Estimated by a model fitted to DFT

Crystal; Symmetry; Case; Theory; Remark; Result
beta-Si3N4; P63/m; Li occupying one Si site adjacent to the Ag-on-Si substitution; ML-HSE06; -; binding energy associated with Ag_Si(0) + Li_Si(-1) → Ag_Si–Li_Si(-1) 1.56 eV
wurtzite GaN; P63mc; Nb on Ga's site next to interstitial Cu; estimated HSE06; -; E_B (neutral) 0.98 eV
diamond cubic Si; Fd-3m; Au at a site normally held by Si and Zn on the Si sublattice side by side; estimated HSE06; shallow levels aren't counted; thermodynamic +1/0 level above the valence band 0.14 eV
hexagonal La2O3; -; Li at a site normally held by La paired with a single Li atom replacing La at nearest-neighbour distance; ML-estimated HSE06; shallow levels aren't counted; ε(-2/-4) − E_V 1.74 eV